## C<sub>5</sub>H<sub>9</sub>N<sub>2</sub>O<sub>8</sub>La (No. 20)
ML-r2SCAN+rVV10 results
B<sub>0</sub>: 39 GPa

## Ti<sub>5</sub>V<sub>3</sub>Si<sub>2</sub>As<sub>6</sub> (No. 1)
ML-r2SCAN meta-GGA results
B<sub>0</sub>: 126 GPa

## NaFeP<sub>2</sub>O<sub>6</sub>H<sub>2</sub> (No. 14)
ML-r2SCAN+U results
B<sub>0</sub>: 53 GPa

## MnTiTe<sub>2</sub> (No. 12)
ML-r2SCAN+rVV10 results
B<sub>0</sub>: 50 GPa

## La5Th3N8 (R-3m)
ML-r2SCAN meta-GGA results
B<sub>0</sub>: 148 GPa

## Ba<sub>21</sub>Gd<sub>2</sub>Tl<sub>2</sub>SnO<sub>27</sub> (No. 2)
ML-r2SCAN meta-GGA results
B<sub>0</sub>: 68 GPa

## Fr<sub>8</sub>Sr<sub>6</sub>Lu<sub>6</sub>SnS<sub>7</sub>O<sub>42</sub> (No. 148)
ML-r2SCAN meta-GGA results
B<sub>0</sub>: 81 GPa

## C<sub>10</sub>H<sub>9</sub>F<sub>3</sub>N<sub>2</sub>O (No. 2)
ML-r2SCAN+rVV10 results
B<sub>0</sub>: 14 GPa

## Ca<sub>3</sub>Sc<sub>2</sub>Ge<sub>7</sub>As<sub>3</sub>Ru<sub>8</sub> (No. 107)
ML-r2SCAN meta-GGA results
B<sub>0</sub>: 119 GPa

## SbMn3Pd12 (R3)
ML-r2SCAN meta-GGA results
B<sub>0</sub>: 159 GPa

## Nb<sub>3</sub>Tc<sub>2</sub> (No. 139)
ML-r2SCAN+rVV10 results
B<sub>0</sub>: 244 GPa

## Pd<sub>6</sub>Ga (No. 65)
ML-r2SCAN meta-GGA results
B<sub>0</sub>: 176 GPa

## CaNi3H (Pm-3m)
ML-r2SCAN meta-GGA results
B<sub>0</sub>: 123 GPa

## NaTi<sub>6</sub>C<sub>3</sub>S<sub>6</sub> (No. 162)
ML-r2SCAN meta-GGA results
B<sub>0</sub>: 60 GPa

## RbNb<sub>3</sub>TlS<sub>6</sub> (No. 12)
ML-r2SCAN meta-GGA results
B<sub>0</sub>: 54 GPa

## Ge<sub>2</sub>Te (No. 74)
ML-r2SCAN+D4 results
B<sub>0</sub>: 35 GPa

## Cu<sub>6</sub>VHfSe<sub>8</sub> (No. 216)
ML-r2SCAN+rVV10 results
B<sub>0</sub>: 39 GPa

## Na<sub>5</sub>Ag<sub>6</sub>Ge<sub>10</sub>Pd<sub>9</sub> (No. 74)
ML-r2SCAN meta-GGA results
B<sub>0</sub>: 86 GPa

## Mo<sub>2</sub>Ni<sub>6</sub>P<sub>3</sub> (No. 59)
ML-r2SCAN meta-GGA results
B<sub>0</sub>: 236 GPa

## Pd<sub>2</sub>As<sub>2</sub>O<sub>7</sub> (No. 12)
ML-r2SCAN meta-GGA results
B<sub>0</sub>: 65 GPa

## Nd4TiSn3O14 (R-3m)
ML-r2SCAN+D4 results
B<sub>0</sub>: 185 GPa

## Ca<sub>2</sub>Zn<sub>8</sub>Ga (No. 123)
ML-r2SCAN meta-GGA results
B<sub>0</sub>: 60 GPa

## BaZn3O4 (Pmn21)
ML-r2SCAN meta-GGA results
B<sub>0</sub>: 108 GPa

## HfSc<sub>11</sub>FeSb<sub>2</sub>As<sub>6</sub> (No. 5)
ML-r2SCAN meta-GGA results
B<sub>0</sub>: 85 GPa

## CoHf3S6 (R-3)
ML-r2SCAN meta-GGA results
B<sub>0</sub>: 68 GPa

## CaScAs (No. 139)
ML-DFT (PBEsol) results
B<sub>0</sub>: 61 GPa

## Be<sub>3</sub>ScN<sub>3</sub> (No. 194)
ML-r2SCAN+rVV10 results
B<sub>0</sub>: 215 GPa

## Ag<sub>2</sub>TeI<sub>6</sub> (No. 148)
ML-r2SCAN+rVV10 results
B<sub>0</sub>: 18 GPa

## Hf<sub>2</sub>SeBr<sub>2</sub> (No. 194)
ML-r2SCAN+D4 results
B<sub>0</sub>: 41 GPa

## Sr<sub>2</sub>Rh<sub>2</sub>Zn<sub>3</sub> (No. 12)
ML-DFT (PBEsol) results
B<sub>0</sub>: 66 GPa

## Sr2YCu2NbO8 (P4/mmm)
ML-r2SCAN meta-GGA results
B<sub>0</sub>: 149 GPa

## NaGeO(OH)3 (P63)
ML-r2SCAN+rVV10 results
B<sub>0</sub>: 48 GPa